Predictions of a model fitted to DFT for real and hypothetical materials (not calculations).

Within an ML model of the study of a defect (r2SCAN+rVV10, against HSE06's band edges), interstitial B in SnGe7Te8 in R3m (remark: further charges may be stable) is found to have an E_form (mid-gap Fermi level, growth conditions favoring the defect) of 2.91 eV.
Within ML-r2SCAN meta-GGA, rhombohedral Nb4Al3GaFe8Re in R3m (remark: without LO-TO splitting) is found to have a highest Γ-point phonon frequency of 367 cm⁻¹.
Within ML-r2SCAN+U, monoclinic Sr3MoV12O32 in Cm is found to have an incompressibility of 74 GPa.
Within ML-r2SCAN meta-GGA, amorphous In45Zr29Zn26 oxide (remark: a learned potential made the glass) is found to have a static k value of 18.1.
Interstitial Nb in YNbO4 in Cmcm was studied in ML-r2SCAN with HSE06 band edges (remark: further charges may be stable), where its (0/−) thermodynamic transition level above the valence band edge equals 4.70 eV.
Within ML-r2SCAN meta-GGA, a-SiO2/a-HfO2 (oxide layer: 50% Be + 50% La, 3.6×10¹⁴ cations/cm²) (remark: a learned potential made the glass; this method failed a lab check; the HfO2 is largely crystalline) is found to have a threshold-voltage change (ΔV_TH) of -0.354 V.
Within ML-r2SCAN meta-GGA, Ta9.9Nb9.6Ti9Si1.5O69.9 glass (remark: a learned potential made the glass) is found to have a static k value of 21.6.
Y3Mg2Au3Zn in I4/mmm was studied in ML-r2SCAN meta-GGA, where its Drude plasma energy ħΩ_p equals 4.16 eV.
triclinic Fe3TiV2(PS4)6 in P1 was studied in ML-r2SCAN+U, where its hole effective mass m_p* equals 7.6 m_e.
Within ML-r2SCAN meta-GGA, orthorhombic Si9Ge3PbS25 in Cmmm is found to have a r2SCAN-calculated ε_inf of 4.72.
Within ML-r2SCAN meta-GGA, hexagonal LiPd2Ga in P6_222 is found to have an elastic shear modulus of 36.4 GPa.
orthorhombic Rb2PuO4 in Pbam was studied in ML-r2SCAN meta-GGA, where its estimated band gap equals 0.82 eV.
Within ML-r2SCAN+rVV10, triclinic Hg7Mg4MoTe8S4 in P1 is found to have an elastic shear modulus of 11.4 GPa.
Within ML-r2SCAN+rVV10, cubic LaIrSn in Fm-3m is found to have a Drude plasma energy ħΩ_p of 3.74 eV.
Within ML-DFT (PBEsol), cubic Lu8N7 in Fm-3m is found to have an intrinsic resistivity at 300 K of 19.6 micro-ohm cm.
Sn15.5Zn13.6In5.8Si3.9O61.2 glass was studied in ML-r2SCAN+rVV10 (remark: a learned potential made the glass), where its energy of formation ΔE_f equals -1.85 eV atom⁻¹.
Within ML-r2SCAN meta-GGA, Al18.5Ta9.1Hf7.3O65.1 glass (remark: a learned potential made the glass) is found to have a static k value of 13.3.
Within ML-r2SCAN meta-GGA, V3B2 deposited on gallium arsenide (110) is found to have an interface energy of 1.56 J/m2.
monoclinic CdB2O4 in P2/c was studied in ML-r2SCAN meta-GGA, where its hole effective mass m_p* equals 3.09 m_e.
Within ML-r2SCAN meta-GGA, an Os3Mn electrode on amorphous hafnium oxide (remark: a learned potential made the glass) is found to have an unrelaxed W_sep of 2.33 J/m2.
Within ML-HSE06 + spin-orbit coupling, InAs/CdSe on GaSb(001) (remark: this method failed a lab check) is found to have a conduction band lineup (second layer measured from the first layer) of 0.31 eV.
The (010) surface of CH3N5 in P212121 was studied in ML-r2SCAN+rVV10, where its valence band maximum below the vacuum level equals 6.37 eV.
A missing In atom (V_In) in cubic InSbSe in P2_13 was studied in ML-HSE06 hybrid DFT (remark: further charges may be stable), where its (0/−) thermodynamic transition level above the valence band edge equals 0.18 eV.
magnesium diboride deposited on SiGe(001) was studied in ML-r2SCAN with HSE06 band edges (remark: this method failed a lab check), where its Schottky barrier Φ_n equals 0.56 eV.
Within ML-r2SCAN+rVV10 with HSE06 band edges, substitutional P on the Ga site (P_Ga) in monoclinic CuGaTeSe in Cc (in the growth environment that most promotes this defect) (remark: further charges may be stable) is found to have a formation energy for E_F in the middle of the band gap of 1.95 eV.
AgInAsO5 in I4/mmm was studied in ML-HSE06 hybrid DFT, where its estimated band gap equals 1.75 eV.
Within ML-r2SCAN meta-GGA, TiMnN2 in P-3m1 is found to have an incompressibility of 215 GPa.
Hf24Sc10Al1.8O61N3.2 glass was studied in ML-r2SCAN with HSE06's shift (remark: a learned potential made the glass; this method failed a lab check), where its estimated Tauc gap equals 4.64 eV.
barium trisulfide (100) [P-42_1m]/titanium disulfide (0001) [P-3m1] was studied in ML-r2SCAN+rVV10 with HSE06 band edges, where its valence band lineup (film measured from the substrate) equals -0.36 eV.
Within ML-r2SCAN with hybrid band edges, amorphous Dy0.6Si0.4O1.7 on GaN (remark: a learned potential made the glass; this method failed a lab check; 4f levels left out) is found to have a conduction band offset (CBO, the insulator minus the semiconductor) of 2.51 eV.
Within an ML model of a dielectric-dependent hybrid + spin-orbit coupling, the interface of strontium titanate with LaAl0.5Sc0.5O3 on NaNbO3(001) (remark: this method failed a lab check) is found to have a valence band lineup (first layer measured from the second layer) of 0.29 eV.
rhombohedral La5Y3Se8 in R-3m was studied in ML-r2SCAN+rVV10, where its ΔE_f equals -2.18 eV atom⁻¹.